Task: estimate the ML-DFT (r2SCAN) result for MgCd2O3 (0001) in No. 164.
Answer: valence band maximum below the vacuum level 5.4 eV